Surrogate-model predictions

surrogate r2SCAN+rVV10 run on AlInAs₂(112) (P4̄m2) [zincblende (110)] deposited on CdSnAs₂(110) (I4̄2d) finished: work of separation = 1.45 J/m²
surrogate r2SCAN+rVV10 run on MoB₂(101̄4) (R3̄m) deposited on YSi(010) (Cmcm) finished: work of separation = 2.35 J/m²
surrogate r2SCAN+rVV10 run on TaB(010) (Cmcm) deposited on Nb₂Se₃(101̄) (P2₁/m) finished: work of separation = 2.53 J/m²
surrogate r2SCAN+rVV10 run on ZrSi₂(021) (Cmcm) deposited on BaMoO₃(110) (Pm3̄m) finished: work of separation = 1.52 J/m²